Machine-learning estimates, not calculations

With surrogate r²SCAN+rVV10, we obtain for the MnBi (10-10)/LiAlSi (110) interface (remark: this method failed a lab check: work of separation) an interfacial work of separation of 1.38 J/m2.
With surrogate r²SCAN+rVV10, we obtain for the Co2FeGa (100)/Hf (0001) interface an interfacial work of separation of 4.86 J/m2.
Calculations on the Ti (10-11)/triclinic HfZrO4 (110) [baddeleyite (110)] interface with surrogate r²SCAN+rVV10 (remark: this method failed a lab check: work of separation) yield an interfacial work of separation of 2.7 J/m2.
Calculations on the HgPo (110)/NiAl (110) interface with surrogate r²SCAN+rVV10 yield an interfacial work of separation of 1.71 J/m2.
Calculations on the K (110)/Mo2C (111) (ζ-Fe2N type) interface with surrogate r²SCAN+rVV10 (remark: this method has passed no lab check, and failed one on pairs that react) yield an interfacial work of separation of 1.02 J/m2.
Calculations on the HoN (100)/Lu2Ti2O7 (110) interface with surrogate r²SCAN+rVV10 yield an interfacial work of separation of 1.18 J/m2.
With surrogate r²SCAN+rVV10, we obtain for P4/mmm CoPt(101) on P42/mnm FeGa3(111) (remark: this method failed a lab check: work of separation) an interfacial work of separation of 2.95 J/m2.
With surrogate r²SCAN+rVV10, we obtain for the Li (110)/ZnV2O6 (10-1) interface (remark: this method failed a lab check: work of separation) an interfacial work of separation of 2.81 J/m2.
With surrogate r²SCAN+rVV10, we obtain for the NbPd3 (112)/TaP (001) interface an interfacial work of separation of 4.62 J/m2.
Calculations on the Th (100)/cubic GaN (100) interface with surrogate r²SCAN+rVV10 (remark: this method failed a lab check: work of separation) yield an interfacial work of separation of 4.82 J/m2.
With surrogate r²SCAN+rVV10, we obtain for the α-W (111)/hexagonal NbN (10-12) interface an interfacial work of separation of 4.76 J/m2.
Calculations on the Ru (0001)/TiB (210) (FeB type) interface with surrogate r²SCAN+rVV10 (remark: this method has passed no lab check, and failed one on pairs that react) yield an interfacial work of separation of 5.73 J/m2.